Machine-learning estimates, not calculations

{"formula": "tetragonal KAlF4 (001)/wurtzite CuI (11-20) stack", "xc": "ML-r²SCAN+rVV10", "work of separation [J/m^2]": 0.2}
{"formula": "A15 Cr3Si (100)/cubic KBr (110) stack", "xc": "ML-r²SCAN+rVV10", "remark": "this method failed a lab check: work of separation", "work of separation [J/m^2]": 0.9}